Machine-learning estimates, not calculations

We ran estimated HSE06 on the calcium–nickel complex (Ca_{Al}–Ni_{Al}) in theta-alumina and found that its binding energy (positive if they attract) (Ca_Al(0) + Ni_Al(+1) → Ca_Al–Ni_Al(+1)) is 0.6 eV.
When La on Zn's site next to interstitial Zn in wurtzite ZnO [P63mc] is calculated with surrogate HSE06, the binding energy (positive if they attract) (between neutral defects) is -0.3 eV.
When the beryllium–cadmium complex (Be_{Zr}–Cd_{Zr}) in monoclinic zirconia [P21/c, #14] is calculated with surrogate HSE06, the binding energy (positive if they attract) (Be_Zr(-2) + Cd_Zr(-2) → Be_Zr–Cd_Zr(-4)) is -0.34 eV.
We ran estimated HSE06 on a complex of a substitutional gallium impurity at the silicon site and a substitutional vanadium impurity at the silicon site in 4H-silicon carbide and found that its binding energy (positive if they attract) (between neutral defects) is 1.47 eV.
We ran ML-estimated HSE06 on Sc on Ga's site next to Zn on Ga's site in InGaZnO4 [P2/m] (an ordered alloy) and found that its binding energy (positive if they attract) (Sc_Ga(0) + Zn_Ga(-1) → Sc_Ga–Zn_Ga(-1)) is 0.04 eV.
When the arsenic–indium complex (As_{Ga}–In_{Ga}) in gallium arsenide is calculated with ML-predicted HSE06, the binding energy (positive if they attract) (As_Ga(+1) + In_Ga(0) → As_Ga–In_Ga(+1)) is 0.03 eV.
We ran estimated HSE06 on the arsenic–titanium complex (As_{Cd}–Ti_{Cd}) in cadmium telluride and found that its binding energy (positive if they attract) (Fermi level at mid-gap) is 0.11 eV.
We ran estimated HSE06 on the silver–indium complex (Ag_{Si}–In_{Si}) in silicon and found that its binding energy (positive if they attract) (Fermi level at the valence band's top) is 1.41 eV.
When Be on Hf's site next to a vacancy of O in monoclinic HfO2 [P21/c] is calculated with surrogate HSE06, the binding energy (positive if they attract) (Be_Hf(-2) + v_O(0) → Be_Hf–v_O(-2)) is 0.25 eV.
When the iron–tellurium complex (Fe_{Ga}–Te_{N}) in gallium nitride is calculated with ML-predicted HSE06, the binding energy (positive if they attract) (Fe_Ga(0) + Te_N(+2) → Fe_Ga–Te_N(+2)) is 0.86 eV.
We ran ML-HSE06 on interstitial Cu next to interstitial F in HfSiO4 [I41/amd] and found that its binding energy (positive if they attract) (Cu_i(+1) + F_i(-1) → Cu_i–F_i(0)) is 0.76 eV.
We ran ML-estimated HSE06 on the tungsten–lithium complex (W_{Sc}–Li_{i}) in cubic scandium oxide [Ia-3, #206] and found that its binding energy (positive if they attract) (W_Sc(+1) + Li_i(+1) → W_Sc–Li_i(+2)) is -0.07 eV.
When the scandium–chlorine complex (Sc_{Sr}–Cl_{i}) in antiferrodistortive strontium titanate is calculated with surrogate HSE06, the binding energy (positive if they attract) (Fermi level at the host's own trapped hole's level) is 0.26 eV.
When the manganese–phosphorus complex (Mn_{Mo}–P_{Mo}) in 2H-molybdenum disulfide [P63/mmc, #194] is calculated with ML-estimated HSE06, the binding energy (positive if they attract) (Mn_Mo(+1) + P_Mo(-1) → Mn_Mo–P_Mo(0)) is 0.46 eV.
When Hf on Al's site next to Se on N's site in wurtzite AlN [P63mc] is calculated with ML-estimated HSE06, the binding energy (positive if they attract) (Hf_Al(0) + Se_N(0) → Hf_Al–Se_N(0)) is 1.25 eV.
When the indium–zinc complex (In_{Ga}–Zn_{Ga}) in monoclinic gallium oxide is calculated with ML-estimated HSE06, the binding energy (positive if they attract) (In_Ga(0) + Zn_Ga(0) → In_Ga–Zn_Ga(0)) is 0.03 eV.
We ran ML-predicted HSE06 on the hafnium–iron complex (Hf_{Si}–Fe_{i}) in α-quartz silica [P3221, #154] and found that its binding energy (positive if they attract) (Hf_Si(0) + Fe_i(+1) → Hf_Si–Fe_i(+1)) is 0.23 eV.
We ran ML-estimated HSE06 on the carbon–copper complex (C_{Si}–Cu_{i}) in zinc blende Si0.5Ge0.5 [F-43m, #216] (chemically ordered alloy) and found that its binding energy (positive if they attract) (between neutral defects) is 0.44 eV.
We ran ML-HSE06 on the phosphorus–sulfur complex (P_{N}–S_{N}) in beta-silicon nitride and found that its binding energy (positive if they attract) (P_N(0) + S_N(-1) → P_N–S_N(-1)) is 0.53 eV.
When the beryllium–gallium complex (Be_{In}–Ga_{In}) in bixbyite indium oxide is calculated with ML-predicted HSE06, the binding energy (positive if they attract) (between neutral defects) is 0.12 eV.
When the fluorine–hydrogen complex (F_{i}–H_{i}) in cubic diamond (carbon) is calculated with ML-estimated HSE06, the binding energy (positive if they attract) (F_i(-1) + H_i(-1) → F_i–H_i(-2)) is -0.6 eV.
We ran ML-predicted HSE06 on the hafnium–sulfur complex (Hf_{Cu}–S_{O}) in cuprous oxide [Pn-3m, #224] and found that its binding energy (positive if they attract) (Fermi level at mid-gap) is 0.02 eV.
When the cadmium–selenium complex (Cd_{Ge}–Se_{O}) in rutile germanium dioxide is calculated with estimated HSE06, the binding energy (positive if they attract) (between neutral defects) is 1.99 eV.
We ran ML-predicted HSE06 on the nitrogen–selenium complex (N_{S}–Se_{S}) in 2H-tungsten disulfide and found that its binding energy (positive if they attract) (N_S(0) + Se_S(0) → N_S–Se_S(0)) is -0.02 eV.
When the aluminum–yttrium complex (Al_{In}–Y_{In}) in CuAu-I ordered In0.5Ga0.5As (chemically ordered alloy) is calculated with ML-predicted HSE06, the binding energy (positive if they attract) (Fermi level at the conduction band's bottom) is -0.02 eV.
We ran ML-predicted HSE06 on the antimony–antimony complex (Sb_{Zr}–Sb_{Zr}) in ordered Hf0.5Zr0.5O2 [Pc, #7] (chemically ordered alloy) and found that its binding energy (positive if they attract) (between neutral defects) is 1.04 eV.